At the ML-r²SCAN level, In16CuSe (I-43m) shows a C_abs/V of a small sphere in water (400–700 nm) of 6.0 μm²/μm³.
At the ML-r²SCAN level, RhIrBiNiZn4 (C2/c, No. 15) shows a C_abs/V of a small sphere in water (400–700 nm) of 16 μm²/μm³.
According to ML-r²SCAN, Pd3MgSc2 (P-3m1, No. 164) has a C_abs/V of a small sphere in water (400–700 nm) of 32 μm²/μm³.
According to ML-r²SCAN, Ir3RhTa2Si4 (P2/m, No. 10) has a C_abs/V of a small sphere in water (400–700 nm) of 11 μm²/μm³.
At the ML-r²SCAN level, Rh2Ag6Ge (C2/m, No. 12) shows a C_abs/V of a small sphere in water (400–700 nm) of 20 μm²/μm³.
At the ML-r²SCAN level, YbPPb (P63/mmc) shows a C_abs/V of a small sphere in water (400–700 nm) of 14 μm²/μm³.
According to ML-r²SCAN, Y10Mg3Ru (P63/mmc) has a C_abs/V of a small sphere in water (400–700 nm) of 20 μm²/μm³.
At the ML-r²SCAN level, Pd7Sc8Ba2Sb8S2 (P-4m2, No. 115) shows a C_abs/V of a small sphere in water (400–700 nm) of 12 μm²/μm³.
At the ML-r²SCAN level, Li2Cu3Ge2Pt2Rh (P-4m2, No. 115) shows a C_abs/V of a small sphere in water (400–700 nm) of 22 μm²/μm³.
At the ML-r²SCAN level, Cd5Au3 (I4/mcm, No. 140) shows a C_abs/V of a small sphere in water (400–700 nm) of 9 μm²/μm³.
At the ML-r²SCAN level, Co2ZrCu (Fm-3m) shows a C_abs/V of a small sphere in water (400–700 nm) of 13 μm²/μm³.
According to ML-r²SCAN, Ru7Nb3Ta10Zr4 (C2, No. 5) has a C_abs/V of a small sphere in water (400–700 nm) of 10 μm²/μm³.
According to ML-r²SCAN, IrBiHg3CeS4 (P42mc, No. 105) has a C_abs/V of a small sphere in water (400–700 nm) of 13 μm²/μm³.
At the ML-r²SCAN level, Ru3MgV2 (P4/mmm, No. 123) shows a C_abs/V of a small sphere in water (400–700 nm) of 6.8 μm²/μm³.
According to ML-r2SCAN+rVV10, Sc10Ge3Sb3 (Amm2) has a C_abs/V of a small sphere in water (400–700 nm) of 15 μm²/μm³.
At the ML-r²SCAN level, NiCuYSi2 (I-4m2, No. 119) shows a C_abs/V of a small sphere in water (400–700 nm) of 18 μm²/μm³.
According to ML-r²SCAN, GaPd6Ca2Si (C2/m, No. 12) has a C_abs/V of a small sphere in water (400–700 nm) of 19 μm²/μm³.
According to ML-r2SCAN+rVV10, Sb8Te3 (R-3m, No. 166) has a C_abs/V of a small sphere in water (400–700 nm) of 6.9 μm²/μm³.
According to ML-r²SCAN, Zr3TePd2 (P4/mmm, No. 123) has a C_abs/V of a small sphere in water (400–700 nm) of 20 μm²/μm³.
According to ML-r²SCAN, Au6Cu5P (P2/m, No. 10) has a C_abs/V of a small sphere in water (400–700 nm) of 21 μm²/μm³.
At the ML-r²SCAN level, Ag2As (P4/nmm, No. 129) shows a C_abs/V of a small sphere in water (400–700 nm) of 18 μm²/μm³.
At the ML-r²SCAN level, Rh2IrCr2 (Immm, No. 71) shows a C_abs/V of a small sphere in water (400–700 nm) of 8.7 μm²/μm³.
At the ML-r2SCAN+rVV10 level, Ba4SBr4 (C2/m, No. 12) shows a C_abs/V of a small sphere in water (400–700 nm) of 5.1 μm²/μm³.
At the ML-r²SCAN level, Rh5TiY2Ge2 (P4/mbm, No. 127) shows a C_abs/V of a small sphere in water (400–700 nm) of 13 μm²/μm³.